{"formula": "orthorhombic Sc2PtGa3", "sg": "Fmmm", "xc": "ML-DFT-r2SCAN", "formation energy per atom [eV per atom]": -0.9}
{"formula": "triclinic NaAg15Al16Te8S24", "sg": "P1", "xc": "ML-HSEsol", "formation energy per atom [eV per atom]": -0.8}
{"formula": "hexagonal TiInB", "sg": "P-6m2", "xc": "ML-DFT-r2SCAN", "formation energy per atom [eV per atom]": -0.6}
{"formula": "hexagonal BaCuMgSe3", "sg": "P-6m2", "xc": "ML-DFT-r2SCAN", "formation energy per atom [eV per atom]": -1.3}